Neural-network predictions (not calculations):

trigonal Eu2Sn2Ir3Pd in P-31m, No. 162 / ML-r2SCAN meta-GGA / intrinsic resistivity at 300 K 43.3 μΩ-cm
hexagonal CaNi3Ge2 in P63/mmc, No. 194 / ML-r2SCAN meta-GGA / intrinsic resistivity at 300 K 12.0 μΩ-cm
tetragonal Hf4MoPd10Pb2Au3 in P4/mmm, No. 123 / ML-r2SCAN meta-GGA / intrinsic resistivity at 300 K 35.4 μΩ-cm
BaPd in Pnma / ML-r2SCAN meta-GGA / intrinsic resistivity at 300 K 49 μΩ-cm